Approximate values from a learned model for known or invented materials (not calculations).

Within ML-HSE06 + spin-orbit coupling, In0.1875Al0.75Ga0.0625As/In0.0625Al0.5Ga0.4375As0.8125P0.1875, strained to GaAs (001) (remark: this method failed a lab check) is found to have a conduction band lineup (In0.0625Al0.5Ga0.4375As0.8125P0.1875 measured from In0.1875Al0.75Ga0.0625As) of 0.10 eV.
Within ML-GGA-PBEsol, the (110) surface of Y2Hf2Zn3Ga (#25) is found to have a specific surface energy of 1.55 J/m^2.
Ge0.875Si0.125/Ge0.03125Si0.96875, strained to Si0.95Ge0.05 (001) was studied in ML-HSE06 + spin-orbit coupling (remark: this method failed a lab check), where its conduction band lineup (Si0.96875Ge0.03125 measured from Si0.125Ge0.875) equals -0.35 eV.
Within ML-r2SCAN on a learned potential's paths, migration of the W vacancy in TlLaW2O8 (#12) (ion charge: 2, path: the easiest) is found to have an activation energy for migration of 2.58 eV.
Within ML-r2SCAN+U and HSE06, Ag2CuFeO4 (#10) is found to have an ε_inf of 8.3.
W5Si3(101) [I4/mcm] grown on CdS(111)A [F-43m] was studied in ML-r2SCAN+rVV10 (remark: this method failed a lab check), where its W_sep equals 2.02 J/m^2.
Within ML-r²SCAN, MgAl2B2 (#70) is found to have a plasma energy of 4.49 eV.
Ta2O5–TiO2–ZrO2 glass (73.9 mol% Ta2O5, 15.7 mol% TiO2, 10.4 mol% ZrO2) was studied in ML-r2SCAN+rVV10 (remark: a learned potential made the glass), where its formation energy per atom equals -3.08 eV/atom.
Within ML-r2SCAN with HSE06's shift, TiO2–TeO2 glass (64 mol% TiO2, 36 mol% TeO2) (remark: a learned potential made the glass; this method failed a lab check) is found to have an estimated Tauc band gap of 3.66 eV.
Within ML-r2SCAN+rVV10 with HSE06 band edges, Al(111) [Fm-3m] deposited on ZrO2(111) [P21/c] (remark: this method failed a lab check) is found to have a Schottky barrier Φn of 0.89 eV.
Within ML-r2SCAN+rVV10 with HSE06 band edges, monolayer BiOBr supported on Sb(0001) (remark: this method failed a lab check) is found to have a Schottky barrier Φn of -0.19 eV.
Within ML-HSE, the (102) surface of MgZn2MnS4 (#121) (from the bulk band edges) is found to have an ionisation energy of 6.75 eV.